ML-DFT (r2SCAN) predicts that the (0001) surface of La5Ti3Mn2Co4Ru6 in P3m1 has a workfunction of 2.33 eV. ML-HSE06+SOC predicts that the Al0.75In0.25N–In0.0625Al0.6875Ga0.25N heterointerface, (0001) orientation, at the in-plane lattice constant of GaN (remark: this method failed a lab check) has a conduction band discontinuity ΔEc (positive if higher in the second layer) of 0.56 eV.